# Values estimated by a neural network for real and hypothetical materials (not calculations)

Formula & Symmetry & Method & m$_{e}$* [m_0] \\
\hline
CdGeS3 & P21/c & ML-r2SCAN+rVV10 & 0.35 \\
K$_{3}$Rb$_{3}$Ti$_{3}$Sn$_{5}$F$_{30}$ & R3, No. 146 & ML-r2SCAN meta-GGA & 38 \\
HgInSeS & Cc, No. 9 & ML-r2SCAN meta-GGA & 0.148 \\
Li2SnO3 & Imm2 & ML-r2SCAN meta-GGA & 0.44 \\
Sm$_{2}$SeO$_{2}$ & Immm, No. 71 & ML-r2SCAN+rVV10 & 0.59 \\
Bi$_{2}$MgSnO$_{6}$ & R3, No. 146 & ML-r2SCAN meta-GGA & 0.77 \\
Tl2UI4F2 & P1 & ML-r2SCAN+rVV10 & 20.4 \\
Cs$_{6}$PdTa$_{4}$F$_{28}$ & P$\bar{1}$, No. 2 & ML-r2SCAN+rVV10 & 48 \\
NaLaZnWO$_{6}$ & P2$_{1}$/m, No. 11 & ML-r2SCAN+U & 3.1 \\
RbCuAl(PO$_{4}$)$_{2}$ & P2$_{1}$/c, No. 14 & ML-r2SCAN meta-GGA & 27.1 \\
Tutton salt K$_{2}$Zn(SeO$_{4}$)$_{2}$·6H$_{2}$O & - & ML-r2SCAN meta-GGA & 0.60 \\
Y2O2Te & I4/mmm & ML-r2SCAN meta-GGA & 1.81 \\
Cs$_{2}$ReH$_{9}$ & P$\bar{6}$2m, No. 189 & ML-r2SCAN meta-GGA & 2.56 \\
CsK$_{2}$CdTePd$_{2}$Cl$_{11}$ & R3, No. 146 & ML-r2SCAN+rVV10 & 1.78 \\
Sn$_{3}$H$_{2}$KN$_{5}$O$_{5}$ & Pc, No. 7 & ML-r2SCAN+rVV10 & 0.77 \\
SrCaAl4Te8 & P422 & ML-r2SCAN meta-GGA & 0.32 \\